Estimated by a model fitted to DFT

Fm3̄m YH₂(111)/Fm3̄m HoTe(100)
functional: estimated r2SCAN+rVV10
work of separation per unit area: 1 J/m2

I4/mmm MoSi₂(001)/C2/c GdNbO₄(110)
functional: estimated r2SCAN+rVV10
remark: this method failed a lab check: work of separation
work of separation per unit area: 1.03 J/m2

Au(001) on HfO2(001) (baddeleyite structure)
functional: estimated r2SCAN+rVV10
remark: this method failed a lab check: a work of adhesion's change between two substrates
interface separation energy: 0.82 J/m2

KBr(110)/Mg(0001) interface
functional: estimated r2SCAN+rVV10
remark: this method failed a lab check: a work of adhesion's change between two substrates
interface separation energy: 0.26 J/m2

R3̄m Sb(011̄5)/P6₃mc CdSe(0001)A
functional: estimated r2SCAN+rVV10
remark: this method failed a lab check: work of separation
work of separation per unit area: 0.65 J/m2

Fm-3m CaF2(110) on R-3m KErTe2(10-14)
functional: estimated r2SCAN+rVV10
work of separation per unit area: 0.53 J/m2

P6₃/mmc Cr₂AlC(0001)/R3̄m Ba₃P₂O₈(0001)
functional: estimated r2SCAN+rVV10
remark: this method failed a lab check: work of separation
work of separation per unit area: 0.53 J/m2

I4/mmm La₂O₂Te(101)/P4₂/mnm ZnF₂(110)
functional: estimated r2SCAN+rVV10
work of separation per unit area: 0.77 J/m2

P6̄2m NaO(0001)/P6₃mc AlN(0001)A
functional: estimated r2SCAN+rVV10
work of separation per unit area: 1.73 J/m2

Fm-3m Pt(111) on P-421c Pd4Se(110)
functional: estimated r2SCAN+rVV10
work of separation per unit area: 3.53 J/m2

P6/mmm FeSn(202̄1)/Pnma IrSi(101)
functional: estimated r2SCAN+rVV10
work of separation per unit area: 2.45 J/m2

Pm3̄m Ti₃AlN(110)/Fm3̄m Cs₂SnCl₆(110)
functional: estimated r2SCAN+rVV10
remark: this method failed a lab check: work of separation
work of separation per unit area: 1.77 J/m2

Pm3̄n V₃Si(111)/P6̄m2 MoP(101̄1)
functional: estimated r2SCAN+rVV10
work of separation per unit area: 4.13 J/m2

α-cristobalite-type SiO₂(111)/Li(110) interface
functional: estimated r2SCAN+rVV10
remark: this method failed a lab check: a work of adhesion's change between two substrates
interface separation energy: 1.44 J/m2

Fd3̄m LaNi₂(110)/I4̄ Ni₃P(100)
functional: estimated r2SCAN+rVV10
work of separation per unit area: 3.03 J/m2

I4/mcm Ta₂Ni(101)/C2/m Ga₂O₃(100)
functional: estimated r2SCAN+rVV10
remark: this method failed a lab check: work of separation
work of separation per unit area: 1.9 J/m2

Pm3̄m TmTl(111)/P3̄m1 CaZn₂As₂(0001)
functional: estimated r2SCAN+rVV10
remark: this method failed a lab check: work of separation
work of separation per unit area: 1.57 J/m2

Pnnm Ti₂Se(110)/Cmcm NbB(010)
functional: estimated r2SCAN+rVV10
work of separation per unit area: 4.64 J/m2

R3̄c Fe₂O₃(0001)/Fm3̄m GeTe(111)
functional: estimated r2SCAN+rVV10
work of separation per unit area: 1.16 J/m2

Fm3̄m Tl₂PtCl₆(111)/Fm3̄m Cs₂PtCl₆(111)
functional: estimated r2SCAN+rVV10
work of separation per unit area: 0.3 J/m2

I4₁/amd Sn(101)/C2/m TaSb₂(101̄)
functional: estimated r2SCAN+rVV10
work of separation per unit area: 0.95 J/m2

I4/m Hf₅Te₄(110)/Fm3̄m ScS(100)
functional: estimated r2SCAN+rVV10
work of separation per unit area: 0.95 J/m2

Im3̄m Fe(110)/I4/mmm Bi₂O₂Se(103)
functional: estimated r2SCAN+rVV10
remark: this method failed a lab check: work of separation
work of separation per unit area: 2.04 J/m2

HfC(110)/Sr(111) interface
functional: estimated r2SCAN+rVV10
remark: this method has passed no lab check, and failed one on pairs that react
interface separation energy: 2.72 J/m2

P4/mmm TiAlN₂(001) [rock salt (100)]/I4₁md TaP(001)
functional: estimated r2SCAN+rVV10
work of separation per unit area: 3.28 J/m2

Pm3̄m YMg(110)/R3̄c LaAlO₃(112̄0)
functional: estimated r2SCAN+rVV10
remark: this method failed a lab check: work of separation
work of separation per unit area: 2.38 J/m2

R3̄m TlErS₂(0001)/R3̄m KSmS₂(0001)
functional: estimated r2SCAN+rVV10
work of separation per unit area: 0.71 J/m2

P6₃/mmc Cd(0001)/I4/mmm In(101)
functional: estimated r2SCAN+rVV10
work of separation per unit area: 0.88 J/m2

R3̄c InF₃(101̄4)/R3̄c InBO₃(101̄4)
functional: estimated r2SCAN+rVV10
work of separation per unit area: 2.17 J/m2

I4₁md NbP(001)/P2₁/c ZrO₂(111̄)
functional: estimated r2SCAN+rVV10
remark: this method failed a lab check: work of separation
work of separation per unit area: 2.34 J/m2

P3̄m1 Zr₅Te₆(112̄0)/Fd3̄m MgCu₂(110)
functional: estimated r2SCAN+rVV10
work of separation per unit area: 1.96 J/m2

P4/mmm NbIr(101)/Fm3̄m LiF(100)
functional: estimated r2SCAN+rVV10
remark: this method failed a lab check: work of separation
work of separation per unit area: 0.84 J/m2